In₂AsP covered by Ba₀.₆Zr₀.₄O₁.₄ / ML-r2SCAN with hybrid band edges (remark: a learned potential made the glass; this method failed a lab check) / CBO (insulator minus the semiconductor): 2.62 eV
Sn₂Sc₂La₃ (Immm), neutral vacancy on the La sublattice, at the La-rich extreme / ML-r2SCAN / energy of formation: 1.79 eV